# Surrogate-model predictions (not calculations)

formula  space group  theory  refractive index for 589 nm light polarised normal to the c axis
BaWTaO6  P-31c  ML-r2SCAN+U shifted to the HSE06 gap  2.21
Cs2YbBr4  I4/mmm  ML-r2SCAN+rVV10 shifted to the HSE06 gap  1.72
Mg2HgZnS4  I-4  ML-r2SCAN shifted to the HSE06 gap  2.37
K2NaLuSbP  I-4m2  ML-r2SCAN+rVV10 shifted to the HSE06 gap  3.03
AgSb(TeO4)2  R-3  ML-r2SCAN shifted to the HSE06 gap  2.29
KInAs  R3m  ML-r2SCAN shifted to the HSE06 gap with spin–orbit coupling  3.61
SrSn3S4  R-3m  ML-r2SCAN shifted to the HSE06 gap with spin–orbit coupling  4.28
K2Al2Bi2O7  P-3m1  ML-r2SCAN shifted to the HSE06 gap  1.86
K2Fe2OSe2  I4/mmm  ML-r2SCAN shifted to the HSE06 gap  2.37
Na6TeO6  R-3  ML-r2SCAN shifted to the HSE06 gap  1.69
AgRbUBr6  P-31c  ML-r2SCAN+U shifted to the HSE06 gap  1.84
TiNb(PO4)3  R3c  ML-r2SCAN shifted to the HSE06 gap  1.85